Surrogate-model predictions

The interstitial Mn atom with charge +2 in TiO2 (rutile) was studied in estimated HSE06, where its energy barrier for diffusion (excluding formation) equals 1.17 eV.

I on the O site paired with Sb in place of one Si atom in low quartz (SiO2) was studied in estimated HSE06, where its association energy for I_O(+1) + Sb_Si(-1) → I_O–Sb_Si(0) equals 2.52 eV.

A nitrogen atom at an interstitial site beside tellurium replacing a carbon atom in cubic diamond (C) was studied in estimated HSE06 (remark: shallow levels aren't counted), where its transition level above valence band (0/-1) equals 4.44 eV.

The 1NN complex of a single B atom replacing Ga with substitutional C on the Ga site in zinc-blende GaAs was studied in surrogate HSE06, where its binding energy with the Fermi level at the valence band's top equals -0.07 eV.

Within surrogate HSE06, the S_Si-V_Ge complex in zinc-blende SiGe (an ordered alloy) is found to have a binding energy of the pair in charge state 0 of 2.39 eV.

One Zr atom in place of a host Hf atom next to substitutional Mn on the Hf site in HfZrO4 in Pc (an ordered alloy) was studied in ML-estimated HSE06 (remark: shallow levels aren't counted), where its ε(+1/0) − E_V equals 0.99 eV.

Hf on B moving with a neighbouring V_B in charge state 0 in zinc-blende BAs was studied in ML-estimated HSE06, where its activation energy for migration equals 4.14 eV.

Within surrogate r2SCAN, tellurium hopping via vacancies in GaN in P63mc (wurtzite, on N's site, paired with a vacancy of N, charge +2) is found to have a migration barrier of 4.27 eV.

Si on Zn's site next to interstitial Co in B4 ZnO was studied in estimated HSE06, where its binding energy (positive if they attract) (Fermi level at the conduction band's bottom) equals -0.86 eV.

Within surrogate HSE06, one Li atom in place of a host Y atom and substitutional N on the O site on neighbouring sites in bixbyite Y2O3 is found to have a binding energy (positive if they attract) (Li_Y(-2) + N_O(0) → Li_Y–N_O(-2)) of 0.4 eV.

Diffusing Ta interstitials carrying total charge 0 in SiC in F-43m (3C) was studied in ML-r2SCAN, where its long-range migration barrier equals 1.64 eV.

A complex of a K atom occupying an Al site and a vacant N site in wurtzite AlN was studied in ML-HSE06 (remark: shallow levels aren't counted), where its thermodynamic +3/+2 level above the valence band equals 0.3 eV.

Within ML-predicted HSE06, one Se atom in place of a host O atom as a nearest neighbour of Si substituting for O in m-HfO2 is found to have a binding energy evaluated at mid-gap of 1.87 eV.

Within ML-predicted HSE06, C on Ca's site next to a vacancy of Ca in CaF2 in Fm-3m (remark: shallow levels aren't counted) is found to have a transition level above valence band (-4/-5) of 8.44 eV.

Within surrogate HSE06, Ge on the Ga sublattice in the first coordination shell of Y at a site normally held by In in InGaZnO4 in P2/m (an ordered alloy) is found to have a binding energy of the neutral pair of 0.04 eV.

Within surrogate HSE06, the first-neighbour pair formed by Ca occupying one Al site and N at an interstitial site in α-Al2O3 in R-3c is found to have a binding energy for Ca_Al(-1) + N_i(+1) → Ca_Al–N_i(0) of 0.98 eV.

Within ML-estimated HSE06, Hf at a Sn site next to La substituting for Sn in α-SnO in P4/nmm (remark: shallow levels aren't counted) is found to have a position of the +1/-1 level above the VBM of 0.37 eV.

Within ML-estimated HSE06, a complex of Si substituting for Ce and a Zr_Ce substitution in ceria (CeO2) is found to have an association energy for Si_Ce(+1) + Zr_Ce(+1) → Si_Ce–Zr_Ce(+2) of 0.37 eV.

Bi migration by the vacancy mechanism in Si in Fd-3m (diamond-cubic, on Si's site, paired with a vacancy of Si, charge 0) was studied in estimated r2SCAN, where its activation energy for migration equals 1.94 eV.

Within surrogate HSE06, the Ga_Zr-In_Zr complex in monoclinic ZrO2 in P21/c (remark: shallow levels aren't counted) is found to have a transition level above valence band (0/-2) of 1.38 eV.

The +3 state of the interstitial Mn atom in Sc2O3 in Ia-3 (bixbyite) was studied in estimated r2SCAN, where its migration barrier equals 1.33 eV.

K on the La sublattice paired with a single B atom replacing La at nearest-neighbour distance in rhombohedral LaAlO3 was studied in ML-estimated HSE06, where its binding energy at E_F = the conduction band's bottom equals -0.28 eV.

Within ML-predicted hybrid DFT (HSE06), a complex of an antimony-on-gallium substitution and interstitial vanadium in β-Ga2O3 (remark: shallow levels aren't counted) is found to have a (+1/0) charge transition level above the VBM of 3.88 eV.

Mn substituting for Si next to the N vacancy in β-Si3N4 was studied in ML-predicted HSE06 (remark: shallow levels aren't counted), where its -1/-2 ionization level above the VBM equals 3.68 eV.

Within surrogate HSE06, the N_B-Re_B complex in bulk hexagonal BN is found to have a charge-conserving binding energy for N_B(0) + Re_B(+2) → N_B–Re_B(+2) of 0.94 eV.

Al migration by the interstitial mechanism in InP in F-43m (zinc-blende, charge +1) was studied in estimated r2SCAN, where its migration energy equals 1.23 eV.

Within ML-HSE06, a nearest-neighbor pair of Se substituting for P and Hf replacing a Ga atom in zinc-blende GaP (remark: shallow levels aren't counted) is found to have a ε(+2/0) above the valence band maximum of 2.01 eV.

A complex of substitutional Sr on the Mg sublattice and interstitial H in rock-salt MgO was studied in surrogate HSE06, where its binding energy for Sr_Mg(0) + H_i(+1) → Sr_Mg–H_i(+1) equals 0.21 eV.

The B_Si-Cd_Si pair in hafnon, HfSiO4 was studied in surrogate HSE06 (remark: shallow levels aren't counted), where its location of ε(+2/+1) above the valence band edge equals 0.08 eV.

Within estimated HSE06, Br migration by the interstitial mechanism in ZnTe in F-43m (zinc-blende, charge +1) is found to have a hopping barrier for long-range diffusion of 0.75 eV.

A nearest-neighbor pair of an extra, interstitial hydrogen atom and sulfur on the nitrogen site in orthorhombic Si2N2O was studied in ML-predicted HSE06, where its energy released by the reaction S_N(+1) + H_i(+1) → S_N–H_i(+2) equals -0.68 eV.

Within ML-estimated r2SCAN, the Ga_In-V_In pair in the -3 charge state in In2O3 (bixbyite) is found to have a migration enthalpy of 2.13 eV.